Neural-network predictions for materials that may not exist (not calculations)

orthorhombic Pa2ZrO (021) in #65 | ML-RPBE | RPBE-calculated hydrogen adsorption energy ΔE_H* -0.8 eV
film of bcc Li(110) on orthorhombic antiperovskite Sr3SiO(001), lattice match 2 | ML-r²SCAN+rVV10 (remark: this method failed a lab check) | work per unit area to separate the interface into two free surfaces 0.8 J/m2
P63/mmc Mo2GaC(0001) on Pnma GeSe(100) | ML-r²SCAN+rVV10 with HSE06 band edges (remark: this method failed a lab check) | electron injection barrier 0.2 eV
AlAs0.5Sb0.5/Cd0.25Mg0.75S on InP(001) | ML-HSE06 + spin-orbit coupling (remark: this method failed a lab check) | band offset CBM(second layer) − CBM(first layer) -0.3 eV
Sr(001) on V2C(110) (ζ-Fe2N structure) | ML-r²SCAN+rVV10 (remark: this method failed a lab check) | reversible work per unit area to separate the interface into two free surfaces 1.8 J/m2
triclinic Nb3Sc11O24 in #1, point defect Ag(Sc) | an ML model of the study of a defect (r²SCAN, against HSE06's band edges) (remark: further charges may be stable) | E_form (mid-gap Fermi level, growth conditions favoring the defect) 1.5 eV
monoclinic VMgKO4 in #4 | ML-r2SCAN meta-GGA | high-frequency dielectric constant ε∞ 2.7
orthorhombic Ni2Co2MgH4 in #64 | ML-DFT (PBEsol) | formation enthalpy -0.1 eV atom⁻¹
orthorhombic Co3Rb2F8 in #44 | ML-HSE06 hybrid DFT | estimated E_gap 4.8 eV
orthorhombic AlRbF4 in #63 | ML-r²SCAN+U | me* 0.5 m_0
orthorhombic InLaBaS3 in #63 | ML-r²SCAN+rVV10 | me* 0.8 m_0
Hf5Si3/Si(110) contact, with Au segregation | ML-r²SCAN with HSE06 band edges (remark: this method failed a lab check) | electron injection barrier 0.5 eV